Machine-learning estimates, not calculations

ML-estimated r²SCAN+rVV10 predicts that P2/c MgWO4(11-1) on I-42d AgGaS2(101) has a W_sep of 0.5 J m-2.
ML-estimated r²SCAN+rVV10 gives TaO2(100) covered by Ni3Si(111) a W_sep of 1.7 J m-2.
ML-estimated r²SCAN+rVV10 gives Hf2Si(211) covered by RhSi(100) a W_sep of 3.6 J m-2.
ML-estimated r²SCAN+rVV10 gives cubic CdS(110) covered by Nb(111) (remark: this method failed a lab check: work of separation) a W_sep of 2.3 J m-2.
ML-estimated r²SCAN+rVV10 predicts that Cu3Sn(100) covered by NbIr3(110) has a W_sep of 3.8 J m-2.
ML-estimated r²SCAN+rVV10 gives SrCaGe(100) covered by Mo(110) (remark: this method failed a lab check: work of separation) a W_sep of 1.5 J m-2.
ML-estimated r²SCAN+rVV10 predicts that Sb2TeSe2(0001) covered by SiO2(001) [I-42d] has a W_sep of 0.5 J m-2.
ML-estimated r²SCAN+rVV10 gives Pm-3m TiRu(110) on P63/mmc GaS(0001) (remark: this method failed a lab check: work of separation) a W_sep of 1.3 J m-2.